# Neural-network predictions for real and hypothetical materials

Formula & Functional & CPD [eV] \\
\hline
orthorhombic Zr2Se(010)/monoclinic NbAs2(10-1) junction & ML-r2SCAN+rVV10 & -1.43 \\